Learned estimates of DFT results for real and hypothetical materials (not calculations)

compound, space group, method, predicted E_gap [eV]
KTlTi2V2O10, "Pna2_1, orthorhombic", ML-r²SCAN+U, 2.83